# Neural-network predictions for possibly hypothetical materials

amorphous ZrP (atomic ratio Zr:P = 65:35) / ML-DFT-r2SCAN (remark: a learned potential made the glass) / formation energy: -0.97 eV/atom